A fitted model's guesses for materials that may not exist:

TiSi6SnBi6O25(100) surface (space group C2/m)
functional: ML-DFT (r2SCAN)
ionization potential: 6.75 eV